Machine-learning estimates, not calculations

formula, functional, remark, work of separation [J/m²]
cubic RbF(100) deposited on cubic ZnSe(110), surrogate r²SCAN+rVV10, -, 0.2
SiO2(001) (P4_32_12) deposited on tetragonal BaSe3(001), surrogate r²SCAN+rVV10, -, 1.92
orthorhombic YSi(010) deposited on rhombohedral Bi2Te2S(0001), surrogate r²SCAN+rVV10, this method failed a lab check: work of separation, 1.22
P63/mmc Hf2S(10-12) on Cmcm V2B3(010), surrogate r²SCAN+rVV10, -, 3.86
Pm-3m LaSn3(110) on P42/mnm ZnF2(110), surrogate r²SCAN+rVV10, this method failed a lab check: work of separation, 1.27
tetragonal WSi2(110) deposited on fcc Pb(111), surrogate r²SCAN+rVV10, -, 1.7
rhombohedral As(0001) deposited on fluorite-type PtIn2(111), surrogate r²SCAN+rVV10, -, 0.76
orthorhombic ScGe(010) deposited on cubic Ge(110), surrogate r²SCAN+rVV10, this method failed a lab check: work of separation, 1.86
rock-salt PaAs(100) deposited on cubic YSe(100), surrogate r²SCAN+rVV10, -, 1.86
fcc Pt(110) deposited on cubic ScPt3(111), surrogate r²SCAN+rVV10, -, 3.94
hexagonal Ru(10-10) deposited on tetragonal CuAu(110), surrogate r²SCAN+rVV10, -, 3.9
orthorhombic FeAl6(111) deposited on tetragonal Co2B(101), surrogate r²SCAN+rVV10, -, 4.09
rhombohedral BaGeF6(10-10) deposited on B1 KI(110), surrogate r²SCAN+rVV10, -, 0.39
Al3Sc(111) on Re-ended ReB2(0001) (rhenium diboride structure), surrogate r²SCAN+rVV10, "this method has passed no lab check, and failed one on pairs that react", 4.24
rhombohedral Ga2O3(0001) deposited on chalcopyrite CuBS2(103), surrogate r²SCAN+rVV10, -, 0.85
CuZn(110)/HfN(001) interface, surrogate r²SCAN+rVV10, "this method has passed no lab check, and failed one on pairs that react", 2.49